Machine-learning estimates for possibly hypothetical materials (not first-principles results).

With ML-r2SCAN+rVV10, we obtain for Cl6 Hf1 Hg3 S1 Te1 (space group Immm) a cohesive energy of the solid of 3.04 eV/atom.